# Surrogate-model predictions for known or invented materials (not calculations)

tetragonal SrIr₃GaAl₂ [P4/nmm, No. 129] was studied in ML-r²SCAN+rVV10, where its bulk modulus equals 93 GPa.
the monoclinic Sb₂Se₂S (100) surface [C2/m, No. 12] was studied in ML-r²SCAN+D4, where its ionization potential equals 5.38 eV.
Within ML-HSE06+SOC, the junction between AlAs₀.₈₁₂₅P₀.₁₈₇₅ and AlAs₀.₄₃₇₅Sb₀.₅₆₂₅ grown on InP(001) (remark: this method failed a lab check) is found to have a hole barrier from the first layer into the second of -0.50 eV.
tetragonal Sc₄Ti₂Si [I4̄m2, No. 119] was studied in ML-r²SCAN, where its plasma frequency equals 1.41 eV.
The (332) surface of Er2In9Sb3S10 [I422] was studied in ML-RPBE, where its adsorption energy of OH by RPBE equals -0.29 eV.
Within ML-r²SCAN+rVV10, dysprosium chloride (010) with a calcium telluride (100) overlayer (remark: this method failed a lab check) is found to have a work of separation of 0.19 J/m².
A Si antisite on the S site (Si(S)) in orthorhombic KSmSiS₄ [P2₁2₁2₁, No. 19] was studied in ML-r²SCAN+rVV10 with HSE06 band edges (remark: further charges may be stable; 4f levels left out), where its transition level above valence band (+1/0) equals 1.82 eV.
Within ML-r²SCAN, amorphous Ba47Si34B19 oxide (remark: a learned potential made the glass) is found to have a static dielectric constant of 10.2.
Within ML-r²SCAN+U, Ga2Se(PSe4) [Pnma] is found to have a shear modulus of 10.5 GPa.
rhombohedral NbMo₂Te₄Se₂ [R3m, No. 160] was studied in ML-r²SCAN+rVV10 (remark: without LO-TO splitting), where its highest zone-center phonon equals 308 cm-1.
Within ML-r²SCAN+rVV10 with HSE06 band edges, the Na₂PtO₂(001)/copper gallium sulfide (101) heterojunction is found to have a valence offset (film less substrate) of 0.73 eV.
Within ML-r²SCAN+rVV10, a-Si₅₆N₄₄ (3.355 g/cc) (remark: a learned potential made the glass) is found to have a Young's modulus of 281 GPa.
Within ML-r²SCAN, orthorhombic Ti₂V₂CoCuNi₁₄ [C222, No. 21] is found to have a predicted band gap of 0.00 eV.
amorphous Te54Sb25Zn12Ga9 oxide was studied in ML-r²SCAN with HSE06's shift (remark: a learned potential made the glass; this method failed a lab check), where its predicted Tauc gap equals 3.58 eV.
C2/c MgGeO3(110) on P-4m2 AlInAs2(100) [zincblende (110)], fit 2 was studied in ML-r²SCAN+rVV10 with HSE06 band edges, where its valence offset (film less substrate) equals -3.42 eV.
Within ML-HSE, tetragonal K₃MnBr₅ [I4/mcm, No. 140] is found to have an electronic permittivity of 2.77.
The (100) surface of LiAlC [P4/nmm] was studied in ML-r²SCAN, where its ionization potential equals 3.19 eV.
Within ML-r²SCAN, CaAu6In4 [P-6] is found to have a plasma frequency of 4.99 eV.
Within ML-r²SCAN, BaPd2Cd3 [P6/mmm] is found to have a bulk modulus of 66 GPa.
Ra2CrCdTe2O2 [R-3m] was studied in ML-r²SCANh, where its predicted band gap equals 0.97 eV.
Within ML-rev-vdW-DF2, monoclinic TiCu₃ReHg₇P₁₈ [Cm, No. 8] is found to have a predicted band gap of 0.00 eV.
monoclinic Ti₆Nb₅SiBiAs₂ [Pc, No. 7] was studied in ML-r²SCAN, where its plasma frequency equals 2.23 eV.
a-Al₂Sn₂O₇/4H-SiC was studied in ML-r²SCAN with hybrid band edges (remark: a learned potential made the glass; this method failed a lab check), where its electron barrier equals -1.23 eV.
orthorhombic K₂PtS₂ [Cmc2₁, No. 36] was studied in ML-optB86b-vdW, where its formation energy equals -1.00 eV/atom.